ML estimates for known or invented materials (not simulated directly):

With ML-r2SCAN+rVV10, we obtain for hexagonal YCuO₂ (112̄0) on cubic FeSi (100) an interface dipole of -1.5 eV.

With ML-r2SCAN+rVV10, we obtain for P213 CoSi(110) on Fd-3m MgAl2O4(111) an interface dipole of 3.7 eV.

With ML-r2SCAN+rVV10, we obtain for cubic AuZn (100) on PbFCl-type LaSF (001) an interface dipole of -0.2 eV.

With ML-r2SCAN+rVV10, we obtain for C2/m CuAl(11-2) on P4mm BaTiO3(100) an interface dipole of 0.0 eV.

With ML-r2SCAN+rVV10, we obtain for marcasite-type NiSb₂ (101) on rock-salt LiF (100) an interface dipole of 0.4 eV.

Calculations on antifluorite Na₂Te (111) on cubic Ge (111), lattice match 3 with ML-r2SCAN+rVV10 yield an interface dipole of -2.1 eV.

With ML-r2SCAN+rVV10, we obtain for cubic TiN (100) on cubic InAs (110) an interface dipole of -1.7 eV.

With ML-r2SCAN+rVV10, we obtain for cubic Cu₃VS₄ (110) on hexagonal MoTe₂ (0001) an interface dipole of 0.4 eV.

Calculations on orthorhombic PbCl₂ (001) on trigonal CaZn₂As₂ (0001), lattice match 2 with ML-r2SCAN+rVV10 yield an interface dipole of -0.4 eV.

With ML-r2SCAN+rVV10, we obtain for β-W (100) on tetragonal Si₃Ge (112) [diamond structure (110)] an interface dipole of 0.3 eV.

With ML-r2SCAN+rVV10, we obtain for R-3m KPrS2(10-11) on C2/c ZrMo2O8(001) an interface dipole of -1.3 eV.

With ML-r2SCAN+rVV10, we obtain for cubic SnTe (100) on tetragonal Ca₄As₂O (001) an interface dipole of 1.2 eV.